Surrogate-model predictions

ML-r²SCAN+rVV10 gives Ti8C5(01-12) [R-3m]/Mo2N(001) [I41/amd] a work of separation of 5 J/m².
ML-r²SCAN+rVV10 gives Ni3Sn4(001) [C2/m]/Bi2Se3(0001) [R-3m] (remark: this method failed a lab check: work of separation) a work of separation of 0.6 J/m².
ML-r²SCAN+rVV10 predicts that Ta2C(01-11) [P-3m1]/Ba2ZrO4(110) [I4/mmm] (remark: this method failed a lab check: work of separation) has a work of separation of 1.7 J/m².
ML-r²SCAN+rVV10 predicts that Fm-3m HoAs(100) on P63/mmc Na3P(0001) (remark: this method failed a lab check: work of separation) has a work of separation of 0.6 J/m².
ML-r²SCAN+rVV10 predicts that Zr3Al3C5(0001) [P63/mmc]/TbHg(111) [Pm-3m] has a work of separation of 2.3 J/m².
ML-r²SCAN+rVV10 gives RuB2(100) [Pmmn]/Ru5Si3(110) [Pbam] a work of separation of 4.9 J/m².
ML-r²SCAN+rVV10 predicts that MgB2(0001) [P6/mmm]/Y5Ge3(0001) [P63/mcm] has a work of separation of 3.7 J/m².
ML-r²SCAN+rVV10 predicts that YSi(001) [Cmcm]/MgAu(100) [Pm-3m] has a work of separation of 2.2 J/m².
ML-r²SCAN+rVV10 gives Cu2CdGeTe4(001) [I-42m]/Fe3Al2Si3(001) [P-1] a work of separation of 2 J/m².
ML-r²SCAN+rVV10 gives Imma Zn2SnO4(001) [spinel (100)] on F-43m ZnTe(110) a work of separation of 0.9 J/m².
ML-r²SCAN+rVV10 gives TiAl(101) on B-ended TaB2(0001) (aluminium diboride structure) (remark: this method has passed no lab check, and failed one on pairs that react) a work of separation of 4.2 J/m².
ML-r²SCAN+rVV10 predicts that I41/amd MoB(001) on P212121 BeO2H2(001) (remark: this method failed a lab check: work of separation) has a work of separation of 0.8 J/m².
ML-r²SCAN+rVV10 gives PtIn2(110) [Fm-3m]/Hf2N2S(0001) [P-3m1] (remark: this method failed a lab check: work of separation) a work of separation of 1 J/m².
ML-r²SCAN+rVV10 gives P4/mmm MnIr(112) on Pna21 CdP2(100) (remark: this method failed a lab check: work of separation) a work of separation of 2.1 J/m².
ML-r²SCAN+rVV10 gives Y2BiO2(101) [I4/mmm]/CoPt(100) [P4/mmm] a work of separation of 2.4 J/m².
ML-r²SCAN+rVV10 predicts that ZnTe(110) [F-43m]/TiPtSn(110) [F-43m] has a work of separation of 1.8 J/m².
ML-r²SCAN+rVV10 predicts that NdPt2(110) [Fd-3m]/Pt(111) [Fm-3m] has a work of separation of 3.8 J/m².
ML-r²SCAN+rVV10 gives PtSb(10-10) [P63/mmc]/Th(111) [Fm-3m] a work of separation of 2.5 J/m².
ML-r²SCAN+rVV10 gives Pr2O2Te(103) [I4/mmm]/SrTiO3(100) [Pm-3m] a work of separation of 1.4 J/m².
ML-r²SCAN+rVV10 gives PdHg(110) [P4/mmm]/LaRh(010) [Cmcm] a work of separation of 2 J/m².
ML-r²SCAN+rVV10 predicts that Fe(110) [Im-3m]/CoSi2(111) [Fm-3m] has a work of separation of 4.1 J/m².
ML-r²SCAN+rVV10 predicts that BaTiO3(11-20) [R3m]/YSF(10-10) [P63/mmc] has a work of separation of 1.2 J/m².
ML-r²SCAN+rVV10 gives Y5Ge3(0001) [P63/mcm]/NbIr(101) [P4/mmm] a work of separation of 2.8 J/m².
ML-r²SCAN+rVV10 gives monoclinic tungsten trioxide-structured WO3(001) with an Y(0001) overlayer (remark: this method failed a lab check: a work of adhesion's change between two substrates) a work of separation of 3.8 J/m².